Rough figures, taken from calculations and perturbed at random

With approximate HSE06, we obtain for the Mg_Hf-Ta_Hf associate in monoclinic HZO (space group Pc) (an ordered alloy) a (−/0) thermodynamic transition level above the valence band edge of 0.94 eV.
With approximate HSE06, we obtain for the F_O-Sr_Hf associate in monoclinic hafnium oxide (space group P21/c) (remark: at or just beyond a band edge in HSE06) a (2−/−) thermodynamic transition level above the valence band edge of 5.57 eV.
With approximate HSE06, we obtain for the Y_Al-Zn_Al associate in α-alumina a (+/2+) thermodynamic transition level above the valence band edge of 0.04 eV.